# Output of a DFT surrogate for known or invented materials

[ML-r2SCAN + spin-orbit coupling] CsKAs2P (No. 69): valence-band spin-splitting strength α_v = 0.0000 eV Å
[ML-r2SCAN + spin-orbit coupling] CsMg4N2P (No. 123): valence-band spin-splitting strength α_v = 0.0000 eV Å
[ML-r2SCAN + spin-orbit coupling] Sr5Mg2Si3F26 (No. 147): valence-band spin-splitting strength α_v = 0.0000 eV Å
[ML-r2SCAN + spin-orbit coupling] ordered SrTe0.5Se0.25S0.25 (No. 10): valence-band spin-splitting strength α_v = 0.0000 eV Å
[ML-r2SCAN + spin-orbit coupling] Mg2LaSbO6 (No. 148): valence-band spin-splitting strength α_v = 0.0000 eV Å
[ML-r2SCAN + spin-orbit coupling] MgPr2S4 (No. 227): valence-band spin-splitting strength α_v = 0.0000 eV Å
[ML-r2SCAN + spin-orbit coupling] Sr3TeO6 (No. 148): valence-band spin-splitting strength α_v = 0.0000 eV Å
[ML-r2SCAN + spin-orbit coupling] Mg3P2 (No. 164): valence-band spin-splitting strength α_v = 0.0000 eV Å